Estimates from a network trained on simulations for materials that may not exist:

trigonal NiTiWO6 in P-31c was studied in ML-DFT-HSE06, where its high-frequency dielectric constant equals 5.23.
Within ML-DD-RSH-CAM, Sb(Te) in tetragonal TeO2 in P41212 (remark: further charges may be stable) is found to have a (0/-1) thermodynamic transition level above the valence band edge of 1.54 eV.